Surrogate-model predictions for materials that may not exist

| Compound | Theory | Remark | Formation energy per atom (E_form) [eV/atom] |
|---|---|---|---|
| a-Co66W13N21 | ML-DFT-r2SCAN | a learned potential made the glass | 0.16 |
| a-(ZnO)0.62(In2O3)0.17(SnO2)0.211 | ML-r2SCAN+rVV10 | a learned potential made the glass | -1.67 |
| a-(SnO2)0.59(ZrO2)0.28(SiO2)0.13 | ML-r2SCAN+rVV10 | a learned potential made the glass | -2.40 |
| a-Si67B7C26 (at.%, 2.183 g/cc) | ML-r2SCAN+rVV10 | a learned potential made the glass | 0.35 |
| amorphous Zn77In23 oxide | ML-r2SCAN+rVV10 | a learned potential made the glass | -1.59 |
| a-(La2O3)0.418(HfO2)0.312(ZnO)0.27 | ML-r2SCAN+rVV10 | a learned potential made the glass | -3.40 |
| a-(In2O3)0.59(Nb2O5)0.41 | ML-r2SCAN+rVV10 | a learned potential made the glass | -2.33 |
| a-Si0.51B0.25Al0.24O1.627N0.086 | ML-r2SCAN+rVV10 | a learned potential made the glass | -2.78 |
| a-Si70C13H17 (at.%, 2.402 g/cc) | ML-r2SCAN+rVV10 | a learned potential made the glass | 0.22 |
| amorphous Si58Mg22P20 oxide | ML-r2SCAN+rVV10 | a learned potential made the glass | -2.85 |
| a-(SiO2)0.78(Al2O3)0.14(P2O5)0.079 | ML-r2SCAN+rVV10 | a learned potential made the glass | -2.91 |
| amorphous Si72Mo28 oxide | ML-r2SCAN+rVV10 | a learned potential made the glass | -2.75 |
| a-Al8As57Sb10S25 | ML-r2SCAN+rVV10 | a learned potential made the glass | -0.15 |
| amorphous Al63Si29Sr8 oxynitride with 41% N | ML-r2SCAN+rVV10 | a learned potential made the glass | -2.33 |
| a-Ta14S86 | ML-r2SCAN+rVV10 | a learned potential made the glass | -0.27 |
| a-(MgO)0.513(SrO)0.417(Al2O3)0.053(Na2O)0.016 | ML-r2SCAN+rVV10 | a learned potential made the glass | -2.94 |
| a-(GeO2)0.77(ZrO2)0.13(SiO2)0.1 | ML-r2SCAN+rVV10 | a learned potential made the glass | -2.06 |
| a-(B2O3)0.324(HfO2)0.529(Na2O)0.147 | ML-r2SCAN+rVV10 | a learned potential made the glass | -3.03 |
| a-(MgO)0.93(Y2O3)0.07 | ML-r2SCAN+rVV10 | a learned potential made the glass | -2.97 |
| amorphous Al47Mo38Zn15 oxide | ML-r2SCAN+rVV10 | a learned potential made the glass | -2.60 |
| amorphous Si57Fe23Zn10Y10 oxide | ML-r2SCAN+rVV10 | a learned potential made the glass | -2.80 |
| Zr77Co8Fe8Ni7 metallic glass | ML-DFT-r2SCAN | a learned potential made the glass | 0.00 |
| a-(Ta2O5)0.304(TiO2)0.551(Al2O3)0.145 | ML-r2SCAN+rVV10 | a learned potential made the glass | -3.15 |
| amorphous Ni44Fe27Si13Zr16 | ML-DFT-r2SCAN | a learned potential made the glass | -0.25 |